Machine-learning estimates, not calculations

* SrCaGe (001) with a BaPd (010) overlayer: ML-predicted r2SCAN+rVV10 (remark: this method failed a lab check: work of separation) interface separation energy 0.75 J m⁻²
* TiB2 (0001) with a NiSb (10-10) overlayer: ML-predicted r2SCAN+rVV10 interface separation energy 3.27 J m⁻²
* Pm-3m K3OI(100) on R-3m TlErS2(0001): ML-predicted r2SCAN+rVV10 interface separation energy 0.53 J m⁻²
* CrSi2 (10-10) with a ZrB2 (10-11) overlayer: ML-predicted r2SCAN+rVV10 (remark: this method failed a lab check: work of separation) interface separation energy 4.11 J m⁻²
* TiAl (101)/IrSi (011) stack: ML-predicted r2SCAN+rVV10 (remark: this method has passed no lab check, and failed one on pairs that react) work of interfacial separation per unit area 3.44 J m⁻²
* CuAu(101) on Si-ended Mo3Si(110) (A15 structure): ML-predicted r2SCAN+rVV10 (remark: this method has passed no lab check, and failed one on pairs that react) work of interfacial separation per unit area 2.88 J m⁻²
* PtSi (011) with an Y3Ge5 (010) overlayer: ML-predicted r2SCAN+rVV10 interface separation energy 1.83 J m⁻²
* PrOBr (001) with a Nb3Ge (100) overlayer: ML-predicted r2SCAN+rVV10 (remark: this method failed a lab check: work of separation) interface separation energy 0.58 J m⁻²
* Zr2Ni (110) with a Ru (0001) overlayer: ML-predicted r2SCAN+rVV10 interface separation energy 5.08 J m⁻²
* Ni2Ge (001) with a Ti5Te4 (100) overlayer: ML-predicted r2SCAN+rVV10 interface separation energy 1.57 J m⁻²
* VB (111) with a BaNbO3 (110) overlayer: ML-predicted r2SCAN+rVV10 interface separation energy 1.85 J m⁻²
* Pm-3m Ti3AlC(111) on Fm-3m Pt(111): ML-predicted r2SCAN+rVV10 interface separation energy 5.95 J m⁻²
* P63/mmc Lu(10-11) on Pm-3m MgPd(110): ML-predicted r2SCAN+rVV10 interface separation energy 2.64 J m⁻²
* ZnV2O6 (201) with a ScTe (10-13) overlayer: ML-predicted r2SCAN+rVV10 (remark: this method failed a lab check: work of separation) interface separation energy 2.77 J m⁻²
* SrO (100) with a TiIr3 (100) overlayer: ML-predicted r2SCAN+rVV10 (remark: this method failed a lab check: work of separation) interface separation energy 1.07 J m⁻²
* ZrSi2 (021) with a FeNi3 (110) overlayer: ML-predicted r2SCAN+rVV10 interface separation energy 4.14 J m⁻²